Predictions of a model fitted to DFT for possibly hypothetical materials (not calculations):

With ML-DFT (r2SCAN), we obtain for a LiIr₂Si(100) slab (Fm-3m, #225) a specific surface energy of 2.4 J/m2.